Machine-learning estimates, not calculations

ML-predicted HSE06 predicts that a complex of scandium incorporated on the boron sublattice and an interstitial fluorine atom (Sc$_\text{B}$–F$_\text{i}$) in cubic BAs has an E$_b$ (energy cost of separating the pair) for neutral pair from neutral constituents of 0.78 eV.
ML-predicted HSE06 gives a complex of aluminum incorporated on the hafnium sublattice and arsenic incorporated on the hafnium sublattice (AlHf–AsHf) in HfO$_2$ (space group Pca2$_1$) an E$_b$ (energy cost of separating the pair) for Al$_\text{Hf}^{-}$ + As$_\text{Hf}^{3-}$ -> (Al$_\text{Hf}$-As$_\text{Hf}$)$^{4-}$ of 0.07 eV.
estimated HSE06 gives a complex of sodium incorporated on the calcium sublattice and phosphorus incorporated on the calcium sublattice (NaCa–PCa) in cubic CaF$_2$ an E$_b$ (energy cost of separating the pair) for Na$_\text{Ca}^{-}$ + P$_\text{Ca}^{+}$ -> (Na$_\text{Ca}$-P$_\text{Ca}$)$^{0}$ of 0.57 eV.
estimated HSE06 predicts that a complex of chlorine incorporated on the nitrogen sublattice and an interstitial vanadium atom in AlN has an E$_b$ (energy cost of separating the pair) for E$_F$ at the VBM of -2.49 eV.
surrogate HSE06 gives a complex of germanium incorporated on the silicon sublattice and antisite oxygen on the nitrogen sublattice (GeSi–ON) in Si$_2$N$_2$O (space group Cmc2$_1$) an E$_b$ (energy cost of separating the pair) for Ge$_\text{Si}^{0}$ + O$_\text{N}^{-}$ -> (Ge$_\text{Si}$-O$_\text{N}$)$^{-}$ of 2.58 eV.
ML-predicted HSE06 predicts that Zr on In's site next to interstitial Cl in zinc-blende InP (space group F-43m) has an E$_b$ (energy cost of separating the pair) for Zr$_\text{In}^{+}$ + Cl$_\text{i}^{+}$ -> (Zr$_\text{In}$-Cl$_\text{i}$)$^{2+}$ of 0.02 eV.
ML-estimated HSE06 predicts that C on Ti's site next to Y on Ti's site in rutile TiO2 (space group P42/mnm) has an E$_b$ (energy cost of separating the pair) for neutral pair from neutral constituents of 0.76 eV.
surrogate HSE06 predicts that Sc on Si's site next to interstitial K in alpha-quartz SiO2 (space group P3221) has an E$_b$ (energy cost of separating the pair) for Sc$_\text{Si}^{-}$ + K$_\text{i}^{+}$ -> (Sc$_\text{Si}$-K$_\text{i}$)$^{0}$ of 1.34 eV.